Neural-network predictions (not calculations):

According to ML-DFT (r2SCAN), TiTe in contact with AlGaAs2(001) has an interface energy per unit area of 0.28 J m⁻². At the ML-DFT (r2SCAN) level, HfAl3 in contact with GaAs(110) shows an interface energy per unit area of 1.01 J m⁻². According to ML-DFT (r2SCAN), VNi3 in contact with CdSe(10-10) has an interface energy per unit area of 1.11 J m⁻². At the ML-DFT (r2SCAN) level, Ti3AlC2 in contact with SiGe(110) shows an interface energy per unit area of -0.78 J m⁻². At the ML-DFT (r2SCAN) level, Sc5Sn3 in contact with Ga2AsSb(110) shows an interface energy per unit area of -0.57 J m⁻². At the ML-DFT (r2SCAN) level, Ni2Ge in contact with 4H-SiC(0001) shows an interface energy per unit area of 1.46 J m⁻². At the ML-DFT (r2SCAN) level, Zr2Cu in contact with GaSb(110) shows an interface energy per unit area of -0.44 J m⁻². At the ML-DFT (r2SCAN) level, Ni in contact with diamond(110) shows an interface energy per unit area of 3.66 J m⁻². At the ML-DFT (r2SCAN) level, Pd2Ge in contact with Si(110) shows an interface energy per unit area of 0.43 J m⁻². At the ML-DFT (r2SCAN) level, NbGe2 on AlN(0001) shows an interface energy per unit area of 2.40 J m⁻². At the ML-DFT (r2SCAN) level, RhSi in contact with AlGaN2(0001) shows an interface energy per unit area of 1.57 J m⁻². According to ML-DFT (r2SCAN), Hf2Ga in contact with AlGaSb2(001) has an interface energy per unit area of 0.57 J m⁻². According to ML-DFT (r2SCAN), Ru in contact with GaAs(001) has an interface energy per unit area of 1.44 J m⁻². According to ML-DFT (r2SCAN), Ta2Si in contact with InAlAs2(001) has an interface energy per unit area of 1.25 J m⁻². At the ML-DFT (r2SCAN) level, Y on AlGaAs2(001) shows an interface energy per unit area of -3.13 J m⁻². At the ML-DFT (r2SCAN) level, ErSi in contact with F-terminated diamond(110) shows an interface energy per unit area of -4.53 J m⁻². According to ML-DFT (r2SCAN), HfGa3 in contact with CdZnTe2(001) has an interface energy per unit area of 0.77 J m⁻². At the ML-DFT (r2SCAN) level, ScB2 in contact with 3C-SiC(110) shows an interface energy per unit area of 2.53 J m⁻². At the ML-DFT (r2SCAN) level, La2Ni3 in contact with F-terminated diamond(110) shows an interface energy per unit area of -5.12 J m⁻². At the ML-DFT (r2SCAN) level, VNi2Ga on F-terminated diamond(110) shows an interface energy per unit area of -3.21 J m⁻². According to ML-DFT (r2SCAN), Pt3In in contact with BP(001) has an interface energy per unit area of 0.61 J m⁻². At the ML-DFT (r2SCAN) level, TaRh3 on β-Ga2O3(010) shows an interface energy per unit area of 1.88 J m⁻². At the ML-DFT (r2SCAN) level, Zr6FeAl2 in contact with AlSb(001) shows an interface energy per unit area of 0.24 J m⁻². At the ML-DFT (r2SCAN) level, RhGa on GaAs(110) shows an interface energy per unit area of 1.03 J m⁻². According to ML-DFT (r2SCAN), Rh2Si in contact with Ga2AsSb(001) has an interface energy per unit area of 0.80 J m⁻². At the ML-DFT (r2SCAN) level, NiAs in contact with BeTe(001) shows an interface energy per unit area of 1.01 J m⁻². According to ML-DFT (r2SCAN), NbPt2 in contact with Ga2AsSb(110) has an interface energy per unit area of 0.69 J m⁻². At the ML-DFT (r2SCAN) level, YIr2 in contact with InAlP2(110) shows an interface energy per unit area of 0.29 J m⁻². According to ML-DFT (r2SCAN), Ni2Ga3 in contact with Ga2AsP(110) has an interface energy per unit area of 1.16 J m⁻². According to ML-DFT (r2SCAN), TiNi2Ga in contact with N-terminated diamond(110) has an interface energy per unit area of 4.98 J m⁻². At the ML-DFT (r2SCAN) level, Ti2Pd3 on Si(001), with segregated Se shows an interface energy per unit area of 0.13 J m⁻². According to ML-DFT (r2SCAN), Zr2Cu on CdS(0001) has an interface energy per unit area of -1.44 J m⁻².